Crystal	Functional	Remark	Work of separation [J/m²]
Nb(110) on a ZrSi2(001) substrate	ML-r2SCAN+rVV10	this method failed a lab check	3.94
Ag(001) on YTaO4(−111) (M′-fergusonite structure)	ML-r2SCAN+rVV10	this method failed a lab check	0.63
RuAl(110) on a ZrSiO4(101) substrate	ML-r2SCAN+rVV10	this method failed a lab check	1.40
Ag(111) on WC-ended W2C(110) (ζ-Fe2N structure)	ML-r2SCAN+rVV10	this method failed a lab check	2.45
Ca(001) on a HfC(001) substrate	ML-r2SCAN+rVV10	this method failed a lab check	1.38
Os(0001) on a Ta2O5(111) substrate	ML-r2SCAN+rVV10	this method failed a lab check	1.42
Al(111) on Al-ended Nb2AlC(0001) (211 MAX structure)	ML-r2SCAN+rVV10	this method failed a lab check	2.48
Pb(001) on an IrO2(110) substrate	ML-r2SCAN+rVV10	this method failed a lab check	1.96
CoAl(110) on a SrO(001) substrate	ML-r2SCAN+rVV10	this method failed a lab check	0.88
Au(111) on an AlF3(01−12) substrate	ML-r2SCAN+rVV10	this method failed a lab check	0.30
V(110) on an Al2SiO5(001) substrate	ML-r2SCAN+rVV10	this method failed a lab check	1.82
Ni(111) on a TaSi2(11−21) substrate	ML-r2SCAN+rVV10	this method failed a lab check	4.44
Sr(111) on a HfSiO4(100) substrate	ML-r2SCAN+rVV10	this method failed a lab check	0.98
V(110) on a VB(111) substrate	ML-r2SCAN+rVV10	this method failed a lab check	5.63
Ru(0001) on a Ta-terminated Ta2N(10−11) substrate	ML-r2SCAN+rVV10	this method failed a lab check	5.32
Ca(111) on a V-terminated SrVO3(001) substrate	ML-r2SCAN+rVV10	this method failed a lab check	3.03
Ru(0001) on MoSi2(001) (molybdenum disilicide structure)	ML-r2SCAN+rVV10	this method failed a lab check	4.87
Mg(0001) on a WSi2(101) substrate	ML-r2SCAN+rVV10	this method failed a lab check	2.13
Cu(111) on ZrO2(210) (polar orthorhombic hafnia structure)	ML-r2SCAN+rVV10	this method failed a lab check	1.08
Pt(001) on a ZnTiO3(10−14) substrate	ML-r2SCAN+rVV10	this method failed a lab check	1.27
CuPd(110) on LaScO3(100) (orthorhombic perovskite structure)	ML-r2SCAN+rVV10	this method failed a lab check	1.42
TiN(001) on an YF3(001) substrate	ML-r2SCAN+rVV10	this method failed a lab check	0.95
Ir(111) on SiC(11−20) (4H structure)	ML-r2SCAN+rVV10	this method failed a lab check	3.59
Sc(0001) on a MoSi-terminated Mo3Si(001) substrate	ML-r2SCAN+rVV10	this method failed a lab check	3.82